Estimates, from a fitted model

For each compound: ML-estimated maximum zone-centre phonon frequency [cm⁻¹]; ML-estimated shear modulus [GPa]
Nb4.293V0.477Te4 = 279 42.2
Sr0.4Ba1.6MgMoO6 = 790 78
CaGa2O5 = 778 51
Na6Li4W5O20 = 922 28.2
SrH2O2 = 3942 19.6
FeCoO2 = 549 57
ScNiSe3 = 263 32.4
Cs2IrO3 = 681 16.3